Calculated results with some random noise added

orthorhombic Si2N2O, interstitially diffusing Cl in the +1 charge state / approximate r2SCAN / migration energy (along [0 0 1]) 0.84 eV
Sc2O3, Ge_i carrying total charge 0, bixbyite / approximate HSE06 / energy barrier for diffusion (excluding formation) (in all three dimensions) 1.66 eV
monoclinic HfO2, complex of the La_Hf substitutional defect and one N atom in place of a host O atom at nearest-neighbour separation / approximate HSE06 (remark: La_Hf–N_O(0) has rearranged away from the named sites; the host may rearrange around La_Hf–N_O(0)) / binding energy (positive if they attract) (between neutral defects) 1.83 eV
alpha-Al2O3, nearest-neighbour configuration of substitutional N on the O site and F on the O sublattice / approximate HSE06 / binding energy (Fermi level at the conduction band's bottom) 0.03 eV